Predictions of a model fitted to DFT for real and hypothetical materials (not first-principles results):

Formula & Functional & Remark & Zero-frequency dielectric constant \\
\hline
amorphous Si87Mo10Ta3 oxide & ML-r²SCAN & a learned potential made the glass & 4.4 \\
a-Si$_{0.66}$W$_{0.24}$Mg$_{0.06}$Zr$_{0.04}$O$_{2.18}$ & ML-r²SCAN & a learned potential made the glass & 5.6 \\
amorphous Zr51B13Se36 & ML-r²SCAN & a learned potential made the glass & 19 \\
a-In$_{0.15}$Si$_{0.19}$Te$_{0.66}$ & ML-r²SCAN & a learned potential made the glass & 15 \\
amorphous tantalum hafnium oxynitride (Hf/(Ta+Hf) = 0.21, N/(N+O) = 0.2) & ML-r²SCAN & a learned potential made the glass & 22 \\
amorphous Si52Pb48 oxide & ML-r²SCAN & a learned potential made the glass & 12 \\
amorphous yttrium silicon oxynitride (Si/(Y+Si) = 0.31, N/(N+O) = 0.22) & ML-r²SCAN & a learned potential made the glass & 16 \\
a-Si–B–N (28 at.% Si, 11 at.% B and 61 at.% N, density 2.854 g/cm³) & ML-r²SCAN & a learned potential made the glass & 7.3 \\
amorphous As9Se51S40 & ML-r²SCAN & a learned potential made the glass & 6.9 \\
a-Hf$_{0.55}$Si$_{0.35}$La$_{0.1}$O$_{1.95}$ & ML-r²SCAN & a learned potential made the glass & 13 \\
amorphous Ta54Ga46 oxide & ML-r²SCAN & a learned potential made the glass & 14 \\
a-Al$_{0.68}$B$_{0.25}$Si$_{0.07}$O$_{1.535}$ & ML-r²SCAN & a learned potential made the glass & 6.9 \\
amorphous Si66Co34 oxynitride with 25% N & ML-r²SCAN & a learned potential made the glass & 7.0 \\
amorphous Hf$_{0.53}$Ti$_{0.47}$ alloy (density 2.700 g/cm³) & ML-r²SCAN & a learned potential made the glass & 17 \\
amorphous Hf52Y48 oxide & ML-r²SCAN & a learned potential made the glass & 19 \\
a-Hf$_{0.58}$Si$_{0.22}$Ta$_{0.2}$O$_{2.1}$ & ML-r²SCAN & a learned potential made the glass & 14 \\
amorphous H38Ir26C36 at 1.766 g/cm³ & ML-r²SCAN & a learned potential made the glass & 11 \\
amorphous Hf47H53 at 2.074 g/cm³ & ML-r²SCAN & a learned potential made the glass & 16 \\
a-Sr$_{0.53}$La$_{0.47}$O$_{1.235}$ & ML-r²SCAN & a learned potential made the glass & 19 \\
a-Si$_{0.62}$Na$_{0.21}$Y$_{0.12}$B$_{0.05}$O$_{1.6}$ & ML-r²SCAN & a learned potential made the glass & 6.2 \\
amorphous silicon boron oxynitride (B/(Si+B) = 0.27, N/(N+O) = 0.3) & ML-r²SCAN & a learned potential made the glass & 4.7 \\
a-Y–Mo–N (60 at.% Y, 10 at.% Mo and 30 at.% N, density 2.381 g/cm³) & ML-r²SCAN & a learned potential made the glass & 17 \\
amorphous silicon hafnium oxynitride (Hf/(Si+Hf) = 0.43, N/(N+O) = 0.13) & ML-r²SCAN & a learned potential made the glass & 9 \\
amorphous silicon lanthanum oxynitride (La/(Si+La) = 0.05, N/(N+O) = 0.43) & ML-r²SCAN & a learned potential made the glass & 6.9 \\